Predictions of a model fitted to DFT for possibly hypothetical materials

When KInF$_{3}$ in #146 is calculated with ML-HSE06, the estimated VBM–CBM gap is 4.15 eV.
We ran ML-r2SCAN with HSE06 band edges on the ScGe/Ga$_{2}$AsSb (110) interface (remark: this method failed a lab check) and found that its electron Schottky barrier is 0.00 eV.
We ran ML-r2SCAN on an amorphous SiO$_{2}$/HfO$_{2}$ stack with an oxide layer whose cations are 75% scandium and 25% phosphorus (remark: a learned potential made the glass; this method failed a lab check; the HfO2 is largely crystalline) and found that its V$_{t}$ shift is -0.200 V.
We ran ML-r2SCAN+rVV10 on amorphous As49Sn13Te38 (remark: a learned potential made the glass) and found that its density ρ is 5.50 g cm⁻³.
We ran ML-r2SCAN on the Gd$_{5}$Si$_{3}$/β-Ga$_{2}$O$_{3}$ (100) interface and found that its interfacial energy is -3.63 J/m².
We ran ML-r2SCAN+rVV10 on amorphous B$_{0.93}$Ta$_{0.07}$O$_{1.57}$ (remark: a learned potential made the glass) and found that its Young modulus is 36.0 GPa.
When Fe$_{5}$O(NbO$_{4}$)$_{3}$ in #11 is calculated with ML-r2SCAN, the estimated VBM–CBM gap is 0.04 eV.
When Sr$_{6}$Ca$_{3}$Ga$_{11}$Sn$_{14}$Pt$_{4}$(110) surface in #65 is calculated with ML-r2SCAN, the specific surface energy is 0.70 J/m².
We ran ML-r2SCAN with HSE06 band edges on a F-for-S substitution (F$_{S}$) in Sc$_{3}$InS$_{6}$ in #146 (in the growth that favours it most) (remark: further charges may be stable) and found that its midgap formation energy is 0.43 eV.
We ran ML-r2SCAN+rVV10 on P4$_{2}$/mnm MgTa$_{2}$O$_{6}$ (100) with a Fm-3m Pt (100) overlayer (remark: this method failed a lab check) and found that its ideal work of separation (W$_{sep}$) is 1.01 J/m².
We ran ML-r2SCAN+rVV10 on amorphous Hf45Ba30Ta25 oxide (remark: a learned potential made the glass) and found that its Young modulus is 81 GPa.
When amorphous Si$_{0.75}$B$_{0.1}$Y$_{0.09}$Al$_{0.06}$O$_{x}$N$_{y}$ (N/(N+O) = 0.4) is calculated with ML-r2SCAN with HSE06's shift (remark: a learned potential made the glass; this method failed a lab check), the estimated Tauc-plot optical bandgap is 5.01 eV.
When Y$_{4}$Rh$_{9}$Si$_{5}$ in #2 is calculated with ML-r2SCAN, the plasma energy is 2.38 eV.
We ran ML-HSE06 on CaBiRuO$_{6}$ in #163 and found that its high-frequency dielectric constant is 5.70.
When strontium pyroborate (Sr$_{2}$B$_{2}$O$_{5}$) in #2 is calculated with ML-r2SCAN, the static k value is 7.3.
When amorphous Hf89Zr11 oxide is calculated with ML-r2SCAN (remark: a learned potential made the glass), the total dielectric constant (electronic + ionic) is 19.8.